Learned estimates of DFT results for real and hypothetical materials (not calculations):

Calculations on triclinic SrMg₈Al₁₂ZnGa₂ in #2 with ML-r2SCAN meta-GGA yield an imaginary dielectric function ε2 (interband only) at 1.5 eV of 43.9.
With ML-r2SCAN meta-GGA, we obtain for orthorhombic Ce₃Rh₄Si₄ in #71 an imaginary dielectric function ε2 (interband only) at 1.5 eV of 25.9.
With ML-r2SCAN meta-GGA, we obtain for Y6OB5 in C2/m an imaginary dielectric function ε2 (interband only) at 1.5 eV of 13.2.
With ML-r2SCAN meta-GGA, we obtain for N2Cu3InAl4 in P-4m2 an imaginary dielectric function ε2 (interband only) at 1.5 eV of 14.4.
With ML-r2SCAN meta-GGA, we obtain for monoclinic SrPd₂In in #14 an imaginary dielectric function ε2 (interband only) at 1.5 eV of 15.2.
Calculations on hexagonal CuInGa₃ in #191 with ML-r2SCAN meta-GGA yield an imaginary dielectric function ε2 (interband only) at 1.5 eV of 46.8.
With ML-r2SCAN meta-GGA, we obtain for tetragonal Ca₆ZnGa₂ in #136 an imaginary dielectric function ε2 (interband only) at 1.5 eV of 23.1.
With ML-r2SCAN meta-GGA, we obtain for tetragonal CaIrCuSn₂ in #119 an imaginary dielectric function ε2 (interband only) at 1.5 eV of 11.1.
With ML-r2SCAN meta-GGA, we obtain for orthorhombic Y₃CeAs₄ in #65 an imaginary dielectric function ε2 (interband only) at 1.5 eV of 8.5.
With ML-r2SCAN meta-GGA, we obtain for Mg6Ag5Li in P2/m an imaginary dielectric function ε2 (interband only) at 1.5 eV of 11.9.
Calculations on rhombohedral Ca₃Ni₂Zn₇ in #166 with ML-r2SCAN meta-GGA yield an imaginary dielectric function ε2 (interband only) at 1.5 eV of 17.8.
Calculations on orthorhombic Y₉Ga₄Pt₇Rh₆ in #65 with ML-r2SCAN meta-GGA yield an imaginary dielectric function ε2 (interband only) at 1.5 eV of 23.3.
With ML-r2SCAN meta-GGA, we obtain for hexagonal Ca₃RhPt₂Ru₃ in #189 an imaginary dielectric function ε2 (interband only) at 1.5 eV of 33.1.
Calculations on tetragonal V₂BMn₃ in #123 with ML-r2SCAN meta-GGA yield an imaginary dielectric function ε2 (interband only) at 1.5 eV of 23.1.
Calculations on monoclinic Sb₆AlP₂S₃ in #12 with ML-r2SCAN meta-GGA yield an imaginary dielectric function ε2 (interband only) at 1.5 eV of 11.5.
With ML-r²SCAN+rVV10, we obtain for rhombohedral BiYSe₂ in #160 an imaginary dielectric function ε2 (interband only) at 1.5 eV of 3.02.
Calculations on tetragonal YCu₂ in #139 with ML-r2SCAN meta-GGA yield an imaginary dielectric function ε2 (interband only) at 1.5 eV of 18.0.
Calculations on rhombohedral NdMnSi in #166 with ML-r2SCAN meta-GGA yield an imaginary dielectric function ε2 (interband only) at 1.5 eV of 20.4.
With ML-r2SCAN meta-GGA, we obtain for monoclinic AuSc₆Se₃F₂ in #12 an imaginary dielectric function ε2 (interband only) at 1.5 eV of 15.0.
Calculations on orthorhombic La₃InS in #17 with ML-r2SCAN meta-GGA yield an imaginary dielectric function ε2 (interband only) at 1.5 eV of 22.1.
Calculations on rhombohedral Y₂Rh₃Ga in #166 with ML-r2SCAN meta-GGA yield an imaginary dielectric function ε2 (interband only) at 1.5 eV of 28.6.
Calculations on tetragonal Y₂CuIn₈ in #123 with ML-r2SCAN meta-GGA yield an imaginary dielectric function ε2 (interband only) at 1.5 eV of 34.8.
With ML-r2SCAN meta-GGA, we obtain for MgTiRhFe in F-43m an imaginary dielectric function ε2 (interband only) at 1.5 eV of 26.0.
With ML-r2SCAN meta-GGA, we obtain for hexagonal BaRh₃Ge₂ in #191 an imaginary dielectric function ε2 (interband only) at 1.5 eV of 21.4.